Learned estimates of DFT results for known or invented materials:

tetragonal InGeSiP (#79)
functional: ML-r2SCAN
isotopically pure average lattice thermal conductivity at room temperature (r2SCAN, BTE): 23 W m-1 K-1

AuAl5Se8 (F-43m), at 300 K
functional: ML-r2SCAN
κ_lat without phonon-isotope scattering: 1.2 W m-1 K-1